Rough figures, taken from calculations and perturbed at random.

For In₀.₅Ga₀.₅P on GaAs(001) with Cu incorporated interstitially at the interface (at a coverage of 0.78 × 10¹⁴ atoms cm⁻²), we find the approximate r2SCAN interfacial segregation energy relative to bulk GaAs to be -0.21 eV.
Approximate PBE0 | the B_Al–B_Al complex in wurtzite AlN (P6₃mc) (remark: some electrons of B_Al–B_Al(-2) may be the host's own) | (0/2−) defect level above the top of the valence band | 5.8 eV
The approximate HSE06 result for the complex binding energy for neutral defects (> 0 is attractive) of P on Si's site next to a vacancy of C in 4H-SiC (P63mc) is about 1.97 eV.
For the Sr_Hf–Y_Hf complex in m-HfO₂, the approximate HSE06 complex binding energy for Sr_Hf²⁻ + Y_Hf⁻ → (Sr_Hf–Y_Hf)³⁻ (> 0 is attractive) is about -0.46 eV.
The approximate HSE06 result for the interfacial segregation energy relative to bulk In₀.₂₅Ga₀.₇₅As of B in place of Ga or In at the interface of In0.25Ga0.75As on GaAs(001) (1.56×10¹⁴ per cm²) is 0.07 eV.
